{"formula": "triclinic Ba₂Sr₄TiGeO₁₀", "sg": "P1", "xc": "ML-r2SCAN meta-GGA", "mh [m0]": 5.1}
{"formula": "monoclinic KSr₄S₅", "sg": "C2/m", "case": "(312̄) face", "xc": "ML-r2SCAN+rVV10", "ionization energy [eV]": 4.41}
{"formula": "CuMnAs (001) (P4/nmm) contact on CuGaSe₂ (110) (I4̄2d), fit 2", "xc": "ML-r2SCAN+rVV10 with HSE06 band edges", "remark": "this method failed a lab check", "n-type SBH [eV]": 0.43}
{"formula": "tetragonal Rb₆ZnSe₄", "sg": "P4₁", "case": "(113) face", "xc": "ML-r2SCAN meta-GGA", "r2SCAN-calculated hydrogen adsorption energy ΔE_H [eV]": 0.56}